Neural-network predictions for materials that may not exist (not calculations)

ML-r2SCANh run on trigonal LiCuAl2S4 (lithium copper aluminum sulfide) (space group P-3m1) finished: electronic dielectric constant = 5.38
ML-r2SCAN run on Ti3Sn2Se10 (space group Cmm2) finished: electronic contribution to the dielectric constant from r2SCAN = 12.4